Estimates for ideal, clean interfaces

TiO2(112) [I41/amd] covered by spinel MgSc2S4(100) | estimated r2SCAN+rVV10 | W_sep 1.1 J/m^2
C49 ZrSi2(001) covered by α2-Ti3Al(10-10) | estimated r2SCAN+rVV10 | W_sep 3.8 J/m^2
tetragonal Mn2Au(110) covered by cubic LaZn(110) | estimated r2SCAN+rVV10 | W_sep 2.2 J/m^2
hexagonal Nb5N6(0001) covered by bcc Ta(111) | estimated r2SCAN+rVV10 | W_sep 4.3 J/m^2
orthorhombic KAs(010) covered by zircon-type HfSiO4(100) | estimated r2SCAN+rVV10 | W_sep 0.5 J/m^2
tetragonal Pr2O2Te(101) covered by tetragonal Nb3B2(100) | estimated r2SCAN+rVV10 (remark: this method failed a lab check: work of separation) | W_sep 1.7 J/m^2
rhombohedral SrCN2(01-12) covered by orthorhombic CoAsS(120) | estimated r2SCAN+rVV10 | W_sep 0.6 J/m^2
Be(0001) on Si-ended Mo3Si(110) (A15 structure) | estimated r2SCAN+rVV10 (remark: this method has passed no lab check, and failed one on pairs that react) | W_sep 2.8 J/m^2
monoclinic Al2O3(100) covered by fcc Pt(111) | estimated r2SCAN+rVV10 (remark: this method failed a lab check: work of separation) | W_sep 0.7 J/m^2
orthorhombic Sb2Se3(100) covered by cubic ScSb(100) | estimated r2SCAN+rVV10 (remark: this method failed a lab check: work of separation) | W_sep 0.3 J/m^2
tetragonal WO3(001) covered by orthorhombic Pd7Se4(100) | estimated r2SCAN+rVV10 (remark: this method failed a lab check: work of separation) | W_sep 0.6 J/m^2
cubic CoAl(110) covered by monoclinic Hf2Te(001) | estimated r2SCAN+rVV10 | W_sep 1.8 J/m^2
trigonal Ta2C(01-11) covered by α-Pt2Si(100) | estimated r2SCAN+rVV10 | W_sep 3.5 J/m^2
monoclinic ZnSiO3(110) covered by ε-ZnO2H2(001) | estimated r2SCAN+rVV10 | W_sep 1.2 J/m^2
monoclinic Nb6C5(110) covered by hexagonal Sm(0001) | estimated r2SCAN+rVV10 | W_sep 3.4 J/m^2
rhombohedral GaF3(01-12) covered by tetragonal Nb5Se4(110) | estimated r2SCAN+rVV10 (remark: this method failed a lab check: work of separation) | W_sep 0.6 J/m^2